- Mg₁₈Zn₃Ni₂Sn₃Au₈ (#156): ML-r2SCAN ε″(633 nm) 21.0
- Sc₃Co₄Al (#47): ML-r2SCAN imaginary dielectric function ε_2 (interband only) at 2 eV 19.3
- Zr₃B₂Cl₂ (#194): ML-r2SCAN magnetic moment per atom 0.000 μB/atom
- La₃YTe₆ (#2): ML-r2SCAN+rVV10 highest zone-centre LO frequency 185 cm⁻¹